Rough figures, taken from calculations and perturbed at random

According to approximate HSE06 hybrid DFT, a nearest-neighbor Mg_Hf–Hᵢ pair in hafnium dioxide (HfO₂) in Pca2₁, #29 (remark: the host may rearrange around Mg_Hf–H_i(+2); a lower state of Mg_Hf–H_i(+2) may be missing; the host may rearrange around Mg_Hf–H_i(+1)) has a (2+/+) level relative to the valence band maximum of 0.29 eV.